Surrogate-model predictions for real and hypothetical materials (not calculations)

Crystal & Symmetry & Case & Functional & Result \\
\hline
Sr$_{2}$ThRuF$_{12}$ & Cmce & - & ML-r2SCAN shifted to the HSE06 gap & direct absorption at 589 nm 0.0 per μm \\
Ca$_{3}$ZnAu$_{2}$ & P4/mmm & - & ML-r2SCAN meta-GGA & volume 23.9 Å³ per atom \\
C$_{6}$H$_{10}$N$_{8}$O$_{8}$Mg$_{3}$ & P2$_{1}$/c & - & ML-r2SCAN+rVV10 & Debye temperature 528 K \\
Se$_{12}$H$_{16}$Ta$_{2}$O$_{5}$ & P-1 & - & ML-r2SCAN+rVV10 & hole density of states mass 3.86 m_e \\
TlAg$_{7}$(Bi$_{2}$O$_{7}$)$_{4}$ & P1 & - & ML-r2SCAN meta-GGA & net moment 0.001 μB per atom \\
FeNbO$_{4}$ & Pnc2 & at 300 K & ML-r2SCAN meta-GGA & lattice thermal conductivity (c) 6.0 W/(m K) \\
LaMn$_{6}$Au$_{6}$ & Immm & - & ML-r2SCAN meta-GGA & unscreened plasma energy of free electrons 2.99 eV \\
Sr$_{2}$Cu$_{4}$Al$_{3}$ & Cmce & - & ML-r2SCAN meta-GGA & estimated band gap with spin-orbit coupling 0.01 eV \\